Estimated by a model fitted to DFT

Calculations on the nearest-neighbour configuration of Y at a site normally held by Sn and substitutional Li on the Sn site in rutile SnO2 (P42/mnm) with ML-HSE06 (remark: shallow levels aren't counted) yield a E(+1/0) − E_VBM of 0.6 eV. Calculations on W on Ca's site next to interstitial Cl in fluorite CaF2 with estimated HSE06 (remark: shallow levels aren't counted) yield a 0/-1 ionization level above the VBM of 7.22 eV. Calculations on strontium replacing a germanium atom beside boron on the germanium site in germanium with ML-HSE06 (remark: shallow levels aren't counted) yield a ε(0/-1) − E_V of 0.24 eV. With ML-HSE06, we obtain for O on C's site next to S on C's site in 3C-SiC (F-43m) (remark: shallow levels aren't counted) a +2/+1 charge-state transition energy above the VBM of 2.18 eV. Calculations on an interstitial O atom and the C-on-Se substitution on neighbouring sites in 2H-WSe2 with surrogate HSE06 (remark: shallow levels aren't counted) yield a thermodynamic charge transition level (-1/-2) from the valence band of 1.25 eV. With ML-predicted HSE06, we obtain for a Ba_Zr substitution next to a Ta_Zr substitution in monoclinic ZrO2 (remark: shallow levels aren't counted) a thermodynamic charge transition level (+2/+1) from the valence band of 0.54 eV. Calculations on the 1NN complex of substitutional Se on the S site with an extra Fe atom between lattice sites in bulk 2H-MoS2 with ML-predicted HSE06 (remark: shallow levels aren't counted) yield a transition level for +1/0 relative to the VBM of 1.27 eV. With ML-predicted HSE06, we obtain for a gallium atom occupying a silicon site paired with a Sr_Zr substitution in zircon (ZrSiO4) (remark: shallow levels aren't counted) a position of the +1/0 level above the VBM of 0.25 eV.